Machine-learning estimates, not calculations

At the ML-HSE06 level, the complex formed by P replacing N and B replacing Al (P_N–B_Al) in wurtzite aluminum nitride [P6_3mc] (remark: shallow levels aren't counted) shows a charge-state transition level (+1/0) referenced to the VBM of 1.14 eV.
According to ML-estimated HSE06, the complex formed by Fe replacing Hf and As replacing O (Fe_Hf–As_O) in monoclinic hafnia (remark: shallow levels aren't counted) has a charge-state transition level (+1/-1) referenced to the VBM of 2.76 eV.